Properties predicted by machine learning for known or invented materials (not calculations)

formula & symmetry & case & functional & γ_surf [J m-2] \\
\hline
Na4 Se3 Te1 Ti1 & Pnma, #62 & (100) surface & ML-r²SCAN+rVV10 & 0.33 \\
Cr1 Gd1 O6 V1 & Cc, #9 & (010) surface & ML-r2SCAN & 0.87 \\
Cu2 Ga3 Tb1 & P6/mmm, #191 & (21-30) surface & ML-r2SCAN & 1.18 \\
MnFeN2 & Pnma & (101) surface & ML-r2SCAN & 1.29 \\